These calculated values have been blurred a little, so none is exact

hafnium zirconate (HfZrO4) (space group Pc), complex formed by scandium on the hafnium site and nitrogen on the oxygen site, ordered mixed crystal / approximate HSE06 hybrid DFT / (2+/+) charge transition level above the VBM 2.07 eV
gallium mononitride (GaN), complex formed by manganese on the gallium site and indium on the gallium site / approximate HSE06 hybrid DFT / (0/-) charge transition level above the VBM 2.09 eV
o-hafnium(IV) oxide (space group Pca2_1), complex formed by a hafnium vacancy and silicon on the hafnium site / approximate HSE06 hybrid DFT (remark: the host may rearrange around Si_Hf–v_Hf(0); the host may rearrange around Si_Hf–v_Hf(-2)) / (0/2-) charge transition level above the VBM 1.84 eV